Neural-network predictions for known or invented materials

With ML-r²SCAN, we obtain for BaZrPd in P4/nmm a formation energy per atom of -0.41 eV per atom.